These calculated values have been blurred a little, so none is exact

formula; case; functional; remark; result
ZnTe; Li(i) carrying total charge +1, zinc-blende; approximate r2SCAN; -; diffusion barrier (in all three dimensions) 0.25 eV
BAs; interstitial Zn atoms [0], zinc-blende; approximate r2SCAN; In r2SCAN a form with the displaced host atom further from the guest, or the host further rearranged, lies up to 0.3 eV below the lowest compact form; migration barrier (in all three dimensions) 0.54 eV